Output of a DFT surrogate (not simulated directly):

Calculations on the (21-30) surface of SrCa2Sb2 (P-3m1) with ML-r2SCAN yield an IP of 3.76 eV.

With ML-r2SCAN, we obtain for the (110) facet of tetragonal Cu1 Ga1 S2 (I-42d, no. 122) an IP of 5.49 eV.

Calculations on the (100) facet of monoclinic Ge1 Rb2 Te4 (P2₁/c, no. 14) with ML-r2SCAN+rVV10 yield an IP of 4.55 eV.

Calculations on the (010) facet of monoclinic Al1 Ga1 Te3 (Cc, no. 9) with ML-r2SCAN+rVV10 yield an IP of 5.21 eV.

With ML-r2SCAN+U, we obtain for the (10-2) surface of SrSeCl (C2/m) an IP of 5.35 eV.

Calculations on the (2-1-13) facet of rhombohedral Ag1 Al1 Cl6 Ni1 (R3, no. 146) with ML-r2SCAN+rVV10 yield an IP of 6.97 eV.

With ML-r2SCAN, we obtain for the (001) facet of monoclinic As4 Be1 Zn1 (P2₁/c, no. 14) an IP of 4.95 eV.

With ML-r2SCAN, we obtain for the (001) facet of monoclinic Ba3 Ca2 O17 S2 Si3 (C2, no. 5) an IP of 4.85 eV.

With ML-r2SCAN+rVV10, we obtain for the (061) surface of Zn3As2S2 (C222) an IP of 5.34 eV.

Calculations on the (01-12) surface of Ca3La4O9 (R-3m) with ML-r2SCAN yield an IP of 4.26 eV.

With ML-r2SCAN+U, we obtain for the (121) facet of orthorhombic Cr1 In1 Mn1 O4 (Imma, no. 74) an IP of 4.83 eV.

With ML-r2SCAN+rVV10, we obtain for the (120) facet of triclinic Mg1 Na2 Se2 Si1 Te2 (P-1, no. 2) an IP of 5.02 eV.

Calculations on the (2-1-12) facet of trigonal H6 Ir1 K1 Zn1 (P312, no. 149) with ML-r2SCAN yield an IP of 5.21 eV.

With ML-r2SCAN+rVV10, we obtain for the (010) facet of fergusonite DyNbO₄ (remark: 4f levels left out) an IP of 7.83 eV.

Calculations on the (101) facet of tetragonal Na2 O4 Si1 Sr1 (I-42m, no. 121) with ML-r2SCAN yield an IP of 4.04 eV.

Calculations on the (33-1) surface of Zn10Tc2Mo3W5O30 (Cc) with ML-r2SCAN yield an IP of 4.73 eV.

Calculations on the (201) facet of monoclinic Br1 H2 Pr1 S2 (P2₁/m, no. 11) with ML-r2SCAN (remark: 4f levels left out) yield an IP of 6.31 eV.

Calculations on the (011) facet of monoclinic Cl4 Mg1 Zn1 (P2₁/c, no. 14) with ML-r2SCAN+U+rVV10 yield an IP of 8.09 eV.

With ML-r2SCAN+U, we obtain for the (31-1) facet of monoclinic K3 Na2 O12 S2 V1 (Cm, no. 8) an IP of 5.87 eV.

With ML-r2SCAN, we obtain for the (001) facet of monoclinic H₂₀C₂₀Br₈N₁₂O₅ (P2₁/c, no. 14) an IP of 6.03 eV.

Calculations on the (1-11) surface of TlSb2F12 (P-1) with ML-r2SCAN+rVV10 yield an IP of 9.97 eV.

Calculations on the (110) surface of Lu2Mn2O7 (Fd-3m) with ML-r2SCAN yield an IP of 5.23 eV.

Calculations on the (10-2) facet of monoclinic Al2 O7 Si2 (P2₁/c, no. 14) with ML-r2SCAN yield an IP of 8.14 eV.

Calculations on the (100) facet of monoclinic Ba1 Bi3 I1 O4 Se1 (Pm, no. 6) with ML-r2SCAN yield an IP of 5.76 eV.